Learned estimates of DFT results for materials that may not exist:

As2Se5 in No. 87 (calculated at 300 K) was studied in ML-r2SCAN+rVV10, where its lattice thermal conductivity without isotope scattering equals 0.7 W m-1 K-1.

Within ML-HSE06 + SOC, In0.25Ga0.75As0.1875Sb0.8125/AlP on InP(110) (remark: this method failed a lab check) is found to have a conduction band offset of the second layer with respect to the first layer of -0.2 eV.

a Cm AlGa3N4(010) [wurtzite (11-20)]/I4/mmm Sr3Ti2O7(001) stack was studied in ML-r2SCAN+rVV10 (remark: this method failed a lab check), where its work per unit area to separate the interface into two free surfaces equals 2.0 J/m2.

an In0.5625Ga0.4375As0.875P0.125/GaSb heterostructure on a (001) GaSb substrate was studied in ML-HSE06 + SOC (remark: this method failed a lab check), where its valence band offset of the first layer with respect to the second layer equals -0.4 eV.

amorphous Al52Te30Se18 was studied in ML-r2SCAN+rVV10 (remark: a learned potential made the glass), where its E equals 42 GPa.

amorphous Ga0.68Hf0.32O0.396N0.842 was studied in ML-r2SCAN+rVV10 (remark: a learned potential made the glass), where its mass density (ρ) equals 7.1 g/cm3.

Within ML-r²SCAN, Sc5Hf in Pmmn is found to have a modulus of rigidity of 37 GPa.

PbB2O4 in Pbcn was studied in ML-r²SCAN, where its formation energy equals -2.2 eV atom⁻¹.